Estimates for ideal, clean interfaces

Compound & Theory & Remark & Work per unit area to separate the interface into two free surfaces [J m⁻²] \\
\hline
MgPd(110) deposited on cubic TaN(100) & ML-predicted r2SCAN+rVV10 & - & 1.96 \\
Ag$_{4}$SiO$_{4}$(101) deposited on GeSe(100) & ML-predicted r2SCAN+rVV10 & - & 0.97 \\
NbAs(101) deposited on KNdS$_{2}$(0001) & ML-predicted r2SCAN+rVV10 & this method failed a lab check: work of separation & 0.49 \\
Ama2 Sr2GeSe4(010) on C2/c LiTa3O8(110) & ML-predicted r2SCAN+rVV10 & - & 0.63 \\